| formula | space group | system | functional | remark | result |
|---|---|---|---|---|---|
| (013)-oriented orthorhombic Co1 Ir1 Si1 surface | Pnma | - | ML-r2SCAN | - | work function 4.91 eV |
| orthorhombic Mg1 Ni6 Sc5 | Immm | - | ML-r2SCAN | - | plasma frequency 5.23 eV |
| AlxGa1−xN (x = 0.1875)–In0.375Al0.5Ga0.125N heterointerface, pseudomorphic on AlN(0001) | - | - | ML-HSE06 with spin–orbit coupling | this method failed a lab check | electron barrier from the first layer into the second -0.83 eV |
| tetragonal Al2 Fe1 Pt9 Sc2 | P4/mmm | - | ML-r2SCAN | - | plasma frequency 3.15 eV |
| (11-20)-oriented hexagonal Ag1 In3 Mg3 Rh2 surface | P-62m | - | ML-r2SCAN | - | surface energy 1.04 J/m2 |
| tetragonal Ni3 Rh4 Si1 | I4/mmm | neutral vacancy on the Si sublattice, Si-rich growth conditions | ML-r2SCAN | - | formation energy 3.50 eV |
| glassy Si-B-O-N (cation ratio Si:B = 77:23, N/(N+O) = 0.41) | - | - | ML-r2SCAN+rVV10 | a learned potential made the glass | Young's modulus 118 GPa |
| tetragonal Ge2 Sc3 | P-4m2 | - | ML-r2SCAN | - | formation energy -0.84 eV/atom |
| Pd (110)/monolayer TiS3 contact | - | - | ML-r2SCAN+rVV10 with HSE06 band edges | this method failed a lab check | electron barrier 0.35 eV |
| Si0.75Ge0.15625Sn0.09375–Al0.9375Ga0.0625As0.25Sb0.75 heterointerface, pseudomorphic on InP(001) | - | - | ML-HSE06 with spin–orbit coupling | this method failed a lab check | hole barrier from the first layer into the second 0.01 eV |
| orthorhombic La1 Sr1 Te1 Zn1 | Amm2 | - | ML-r2SCAN | - | bulk modulus 41.0 GPa |
| In2SnO5 | Pnma | - | ML-DD-r2SCANH with spin-orbit coupling | - | estimated band gap 3.36 eV |
| (100)-oriented orthorhombic Fe1 Mg4 Rh5 surface | Pmma | - | ML-r2SCAN | - | work function 4.27 eV |
| orthorhombic Cl2 O2 W1 | Pmc2_1 | H in an interstitial position | ML-r2SCAN+rVV10 with HSE06 band edges | further charges may be stable | transition level above valence band (+1/0) 2.46 eV |
| NbGa3 on an AlSb (001) substrate | - | - | ML-r2SCAN | - | interface energy 1.15 J/m² |
| orthorhombic Cs2 O3 Ti1 | Cmce | - | ML-r2SCAN+U | - | shear modulus 12.1 GPa |
| orthorhombic Li1 S3 Sb1 | Cmc2_1 | Sb antisite on the Li site | ML-r2SCAN+rVV10 with HSE06 band edges | further charges may be stable | transition level above valence band (+1/0) 1.45 eV |
| Ta host with Sb solute at T = 900 K | - | - | ML-r2SCAN | - | free energy of segregation to grain boundaries -0.67 eV |
| tetragonal Ag1 Cu4 | P4/nmm | - | ML-r2SCAN | - | plasma frequency 8.50 eV |
| (110)-oriented cubic Ba5 Cr12 Pd18 Si20 surface | Pm-3n | - | ML-r2SCAN | - | surface energy 1.23 J/m2 |
| In0.1875Al0.5625Ga0.25As0.9375Sb0.0625–AlAs1−xPx (x = 0.5) heterointerface, pseudomorphic on GaAs(001) | - | - | ML-HSE06 with spin–orbit coupling | this method failed a lab check | hole barrier from the first layer into the second 0.65 eV |
| amorphous Al39Hf32Si17Sc12 oxide | - | - | ML-r2SCAN+rVV10 | a learned potential made the glass | formation energy -3.41 eV/atom |
| orthorhombic O7 Sb1 Y3 | C222_1 | - | ML-r2SCAN | - | electronic permittivity by r2SCAN 3.90 |
| cubic Ir | Fm-3m | dilute limit of Co doping | ML-r2SCAN | - | heat of solution from its element 0.12 eV |
| monoclinic Cu1 Ga2 N4 V1 | Pc | - | ML-HSE06 | - | estimated band gap 1.87 eV |
| glassy TeAlInOx (Te:Al:In = 46:38:16) | - | - | ML-r2SCAN+rVV10 | a learned potential made the glass | Young's modulus 71 GPa |
| HoScMg | Pnma | (001) surface | ML-r2SCAN | - | work function 3.27 eV |
| (121)-oriented orthorhombic Hf2 La1 surface | Imma | - | ML-r2SCAN | - | adsorption energy of H by r2SCAN -1.06 eV |
| orthorhombic Al1 Pr4 Si3 | Amm2 | - | ML-r2SCAN | 4f levels left out | estimated band gap 0.00 eV |
| orthorhombic Fe7 Pt3 Sn6 Ta2 Y3 | Pmmm | Sn–Pt antisite pair, charge: 0 | ML-r2SCAN | - | energy to exchange two nearby atoms 1.15 eV |
| La3Hf4N4 | P-6m2 | - | ML-r2SCAN | - | bulk modulus 129 GPa |
| hexagonal Ti (10-10) on thortveitite-type In2Si2O7 (110) | - | - | ML-r2SCAN+rVV10 with HSE06 band edges | this method failed a lab check | electron barrier 0.28 eV |